Properties predicted by machine learning for possibly hypothetical materials

- amorphous Ge37Sb7Te56: ML-HSE06 (remark: a learned potential made the glass) predicted bandgap without tail states 1.19 eV
- S-Ge-Ga glass (38 at.% Ge and 17 at.% Ga, balance S): ML-r2SCAN+D3 (remark: a learned potential made the glass) predicted bandgap without tail states 1.60 eV
- amorphous Si75Mg20Y5 oxynitride with 37% N: ML-r²SCAN (remark: a learned potential made the glass) predicted energy gap including band tails 3.48 eV
- SiAlYON glass (24.6 at.% Si, 10.8 at.% Al, 1.9 at.% Y, 52.1 at.% O and 10.7 at.% N): ML-HSE06 (remark: a learned potential made the glass) predicted energy gap including band tails 4.87 eV